Output of a DFT surrogate for known or invented materials (not simulated directly).

With ML-r2SCAN with HSE06's shift, we obtain for amorphous Ge15Se74Te11 (remark: a learned potential made the glass; this method failed a lab check) a predicted Tauc optical gap of 1.4 eV.
With ML-r2SCAN with HSE06's shift, we obtain for a-Zr₀.₇₄Al₀.₁₇Ba₀.₀₉O₁.₈₂₅ (remark: a learned potential made the glass; this method failed a lab check) a predicted Tauc optical gap of 5.2 eV.
Calculations on a-Hf₀.₄₈Nb₀.₄₄Ca₀.₀₈O₂.₁₄ with ML-r2SCAN with HSE06's shift (remark: a learned potential made the glass; this method failed a lab check) yield a predicted Tauc optical gap of 4.4 eV.
Calculations on amorphous Ga26Se49Te25 with ML-r2SCAN with HSE06's shift (remark: a learned potential made the glass; this method failed a lab check) yield a predicted Tauc optical gap of 1.0 eV.
With ML-r2SCAN with HSE06's shift, we obtain for amorphous Ta86Hf8Ge6 oxide (remark: a learned potential made the glass; this method failed a lab check) a predicted Tauc optical gap of 4.7 eV.
With ML-r2SCAN with HSE06's shift, we obtain for a-W₀.₅₃Al₀.₂Ti₀.₁₅P₀.₁₂O₂.₄₉ (remark: a learned potential made the glass; this method failed a lab check) a predicted Tauc optical gap of 4.2 eV.
Calculations on amorphous Ta57Nb25Ir18 oxide with ML-r2SCAN with HSE06's shift (remark: a learned potential made the glass; this method failed a lab check) yield a predicted Tauc optical gap of 4.1 eV.
With ML-r2SCAN with HSE06's shift, we obtain for amorphous Ge23Te49Se28 (remark: a learned potential made the glass; this method failed a lab check) a predicted Tauc optical gap of 0.9 eV.
Calculations on a-Zr₀.₅₃Hf₀.₃₈Ta₀.₀₉O₂.₀₄₅ with ML-r2SCAN with HSE06's shift (remark: a learned potential made the glass; this method failed a lab check) yield a predicted Tauc optical gap of 5.0 eV.
With ML-r2SCAN with HSE06's shift, we obtain for a-Al₀.₅₆Ti₀.₃₂Sc₀.₁₂O₁.₆₆ (remark: a learned potential made the glass; this method failed a lab check) a predicted Tauc optical gap of 4.4 eV.
With ML-r2SCAN with HSE06's shift, we obtain for a-Hf₀.₇₈Al₀.₁₆P₀.₀₆O₁.₉₅ (remark: a learned potential made the glass; this method failed a lab check) a predicted Tauc optical gap of 5.6 eV.
Calculations on a-Ta₀.₈Al₀.₁₄W₀.₀₆O₂.₃₉ with ML-r2SCAN with HSE06's shift (remark: a learned potential made the glass; this method failed a lab check) yield a predicted Tauc optical gap of 4.5 eV.
Calculations on a-Ge₂₂Sb₁₁Si₁₃Te₅₄ with ML-r2SCAN with HSE06's shift (remark: a learned potential made the glass; this method failed a lab check) yield a predicted Tauc optical gap of 0.7 eV.
With ML-r2SCAN with HSE06's shift, we obtain for amorphous Si48Ge19Se33 (remark: a learned potential made the glass; this method failed a lab check) a predicted Tauc optical gap of 1.2 eV.
Calculations on a-Al₀.₅₇P₀.₂₇Si₀.₁₆O₁.₈₅ with ML-r2SCAN with HSE06's shift (remark: a learned potential made the glass; this method failed a lab check) yield a predicted Tauc optical gap of 6.7 eV.
With ML-r2SCAN with HSE06's shift, we obtain for a-Hf₀.₆₇Si₀.₁₈Ta₀.₁₅O₂.₀₇₅ (remark: a learned potential made the glass; this method failed a lab check) a predicted Tauc optical gap of 5.2 eV.
Calculations on a-Ga₀.₇Zr₀.₃O₁.₆₅ with ML-r2SCAN with HSE06's shift (remark: a learned potential made the glass; this method failed a lab check) yield a predicted Tauc optical gap of 4.4 eV.
With ML-r2SCAN with HSE06's shift, we obtain for amorphous Zr82Ti10Si8 oxide (remark: a learned potential made the glass; this method failed a lab check) a predicted Tauc optical gap of 4.6 eV.
Calculations on amorphous Ge19Te40Se41 with ML-r2SCAN with HSE06's shift (remark: a learned potential made the glass; this method failed a lab check) yield a predicted Tauc optical gap of 1.0 eV.
With ML-r2SCAN with HSE06's shift, we obtain for a-BOxNy (N/(N+O) = 0.5) (remark: a learned potential made the glass; this method failed a lab check) a predicted Tauc optical gap of 5.1 eV.
Calculations on a-As₁₀Ge₁₄Se₇₆ with ML-r2SCAN with HSE06's shift (remark: a learned potential made the glass; this method failed a lab check) yield a predicted Tauc optical gap of 1.7 eV.
Calculations on a-Se₁₆Si₃₅Te₄₉ with ML-r2SCAN with HSE06's shift (remark: a learned potential made the glass; this method failed a lab check) yield a predicted Tauc optical gap of 1.4 eV.
With ML-r2SCAN with HSE06's shift, we obtain for amorphous Zr86Ta8Sb6 oxide (remark: a learned potential made the glass; this method failed a lab check) a predicted Tauc optical gap of 4.8 eV.
Calculations on a-S₂₁Sb₃₇Si₄₂ with ML-r2SCAN with HSE06's shift (remark: a learned potential made the glass; this method failed a lab check) yield a predicted Tauc optical gap of 0.7 eV.
Calculations on a-Hf₃₁Sb₂₀Se₁₄Te₃₅ with ML-r2SCAN with HSE06's shift (remark: a learned potential made the glass; this method failed a lab check) yield a predicted Tauc optical gap of 1.4 eV.
With ML-r2SCAN with HSE06's shift, we obtain for a-Hf₀.₆₆Ti₀.₂₅Sr₀.₀₉O₁.₉₁ (remark: a learned potential made the glass; this method failed a lab check) a predicted Tauc optical gap of 4.4 eV.
With ML-r2SCAN with HSE06's shift, we obtain for amorphous Zn88Ni12 oxynitride with 28% N (remark: a learned potential made the glass; this method failed a lab check) a predicted Tauc optical gap of 2.0 eV.
Calculations on amorphous Al82Si18 oxynitride with 12% N with ML-r2SCAN with HSE06's shift (remark: a learned potential made the glass; this method failed a lab check) yield a predicted Tauc optical gap of 5.4 eV.
With ML-r2SCAN with HSE06's shift, we obtain for a-Ca₀.₅₃Si₀.₄₇OxNy (N/(N+O) = 0.28) (remark: a learned potential made the glass; this method failed a lab check) a predicted Tauc optical gap of 4.9 eV.
With ML-r2SCAN with HSE06's shift, we obtain for amorphous Al oxynitride with 60% N (remark: a learned potential made the glass; this method failed a lab check) a predicted Tauc optical gap of 4.0 eV.
Calculations on a-Ag₃Ge₉Se₅₂Te₃₆ with ML-r2SCAN with HSE06's shift (remark: a learned potential made the glass; this method failed a lab check) yield a predicted Tauc optical gap of 0.8 eV.
Calculations on a-Sn₀.₇₈In₀.₁₁Zr₀.₁₁O₁.₉₄₅ with ML-r2SCAN with HSE06's shift (remark: a learned potential made the glass; this method failed a lab check) yield a predicted Tauc optical gap of 2.6 eV.